Ti2Sc2O7 (0 1 0) [P-1, No. 2], from the bulk band edges
functional: ML-hybrid DFT (HSE06)
ionization energy: 7.88 eV